Machine-learning estimates, not calculations

## NbC(100) on an AgYTe2(100) substrate
ML-predicted r²SCAN+rVV10 results
remark: this method failed a lab check: work of separation
interfacial work of separation: 0.47 J m-2

## Cmcm V2B3(010) on P-6m2 TaN(10-11)
ML-predicted r²SCAN+rVV10 results
interfacial work of separation: 4.5 J m-2

## Th(100) on an Al(100) substrate
ML-predicted r²SCAN+rVV10 results
interfacial work of separation: 2.38 J m-2

## V3S(110) on an YPt2(110) substrate
ML-predicted r²SCAN+rVV10 results
interfacial work of separation: 3.04 J m-2

## fcc Co(111) on a ZrSi(010) substrate
ML-predicted r²SCAN+rVV10 results
interfacial work of separation: 3.84 J m-2

## WO3(001) on a Mg2Ge(111) substrate
ML-predicted r²SCAN+rVV10 results
interfacial work of separation: 1.15 J m-2

## Ti2AlN(0001) on a SrGeTeO6(11-20) substrate
ML-predicted r²SCAN+rVV10 results
remark: this method failed a lab check: work of separation
interfacial work of separation: 5.49 J m-2

## I4/mmm NbPd3(101) on Fm-3m LaMg3(111)
ML-predicted r²SCAN+rVV10 results
interfacial work of separation: 3.52 J m-2

## P63/mcm Y5Ge3(0001) on Fm-3m Co(111)
ML-predicted r²SCAN+rVV10 results
interfacial work of separation: 2.93 J m-2

## Cu3Au(111) coating on Zr-terminated CaZrO3(010)
ML-predicted r²SCAN+rVV10 results
remark: this method failed a lab check: a work of adhesion's change between two substrates
interfacial work of separation: 1.16 J m-2

## Pm-3m Ni3Si(110) on P4/nmm CaHCl(001)
ML-predicted r²SCAN+rVV10 results
remark: this method failed a lab check: work of separation
interfacial work of separation: 0.73 J m-2

## Ta(110) coating on WB(112)
ML-predicted r²SCAN+rVV10 results
remark: this method has passed no lab check, and failed one on pairs that react
interfacial work of separation: 5.23 J m-2

## Fm-3m Rh(110) on Fm-3m Cs2TeCl6(110)
ML-predicted r²SCAN+rVV10 results
remark: this method failed a lab check: work of separation
interfacial work of separation: 0.61 J m-2

## PaN(111) on an Al4CO4(110) substrate
ML-predicted r²SCAN+rVV10 results
remark: this method failed a lab check: work of separation
interfacial work of separation: 1.86 J m-2

## Li2Te(111) on a MgCl2(0001) substrate
ML-predicted r²SCAN+rVV10 results
interfacial work of separation: 0.17 J m-2

## PdCoO2(01-12) on a ScB2(11-20) substrate
ML-predicted r²SCAN+rVV10 results
interfacial work of separation: 3.09 J m-2

## RuAl(111) on a Ni2Si(101) substrate
ML-predicted r²SCAN+rVV10 results
interfacial work of separation: 4.66 J m-2

## Mo2C(010) on a ZrN(100) substrate
ML-predicted r²SCAN+rVV10 results
interfacial work of separation: 3.04 J m-2

## Ti(10-10) on a Pd3B(110) substrate
ML-predicted r²SCAN+rVV10 results
interfacial work of separation: 4.51 J m-2

## MoB2(10-14) on a Mg2Sn(111) substrate
ML-predicted r²SCAN+rVV10 results
remark: this method failed a lab check: work of separation
interfacial work of separation: 1.55 J m-2

## F-43m SiC(100) on F-43m InP(110)
ML-predicted r²SCAN+rVV10 results
interfacial work of separation: 2.97 J m-2

## R-3m Ti8C5(01-12) on Pm-3m YZn(111)
ML-predicted r²SCAN+rVV10 results
interfacial work of separation: 2.54 J m-2

## SrGa4(103) on a Rh2O3(010) substrate
ML-predicted r²SCAN+rVV10 results
remark: this method failed a lab check: work of separation
interfacial work of separation: 2.56 J m-2

## I4/mcm Ni2B(110) on R-3m PtCoO2(01-12)
ML-predicted r²SCAN+rVV10 results
interfacial work of separation: 2.75 J m-2